Output of a DFT surrogate for real and hypothetical materials (not first-principles results)

compound; symmetry; functional; result
K2Sr2Mg3Tl2F14; P-1; ML-r²SCAN; r2SCAN-calculated gap in the absence of spin-orbit effects 5.14 eV
CaGa4Si2Ni2Te13; No. 2; ML-r²SCAN+rVV10; estimated derivative of the band gap with respect to ln V 1.66 eV
Ba2SrUMo2O12; No. 14; ML-r²SCAN; TD derived from the average phonon frequency 636 K
SrZr4(NbO4)6; No. 148; ML-r²SCAN; energy offset of the second conduction band from the first 0.01 eV
KYCl4; No. 62; ML-r²SCAN+U; elastic constant C33 32 GPa
Ba7SrCd8S16; No. 4; ML-HSE; αe 80 Å³ per formula unit
CoGe3; No. 224; ML-r²SCAN; unscreened intraband plasma energy 3.89 eV
CuCd2InSe4; I-42m; ML-r²SCAN+rVV10; zero-point vibrational energy 24.2 meV/atom
HfMn3Ge2O12; No. 4; ML-r²SCAN+U; mean-field ordering temperature 66 K
CeCr4Al8; No. 139; ML-r²SCAN; Fermi-level density of states 0.362 per eV per atom
Sn2AsSe; No. 123; ML-r²SCAN+rVV10; Im ε_inter at ħω = 1.5 eV 30.2
MgCr2N12; No. 2; ML-r²SCAN+U+rVV10 and HSE06; below-bandgap Fresnel reflectance 0.126